Crystal & Theory & Remark & Interfacial work of separation [J/m2] \\
\hline
YSi$_{2}$ (10$\bar{1}$0) [P6/mmm]/ZnO (10$\bar{1}$0) [P6$_{3}$mc] interface & ML-r2SCAN+rVV10 & this method failed a lab check & 1.55 \\
NbIr$_{3}$ (111) [Pm$\bar{3}$m]/Er (0001) [P6$_{3}$/mmc] interface & ML-r2SCAN+rVV10 & this method failed a lab check & 4.49 \\
Ca$_{4}$Sb$_{2}$O (001) [I4/mmm]/MgBe$_{2}$N$_{2}$ (0001) [P$\bar{3}$m1] interface & ML-r2SCAN+rVV10 & this method failed a lab check & 0.49 \\
P63/mmc AlTi4N3(0001) on Fm-3m Au(111) & ML-r2SCAN+rVV10 & this method failed a lab check & 4.49 \\
V$_{3}$S (110) [I$\bar{4}$2m]/BaTiO$_{3}$ (110) [P4mm] interface, lattice match 2 & ML-r2SCAN+rVV10 & this method failed a lab check & 1.78 \\
AuZn (111) [Pm$\bar{3}$m]/Pt$_{2}$Si$_{3}$ (0001) [P6$_{3}$/mmc] interface & ML-r2SCAN+rVV10 & this method failed a lab check & 2.56 \\
P42/mnm SnO2(100) on F-43m ErNiSb(110) & ML-r2SCAN+rVV10 & this method failed a lab check & 2.28 \\
Pt$_{2}$Ge$_{3}$ (100) [Pnma]/TiCoSb (110) [F$\bar{4}$3m] interface & ML-r2SCAN+rVV10 & this method failed a lab check & 2.73 \\